Crystal  Space group  Functional  F_vib(100 K) [meV per atom]
MoCuP  Pnma  ML-r2SCAN  40.5
ZnSiS3  R-3  ML-r2SCAN  44.9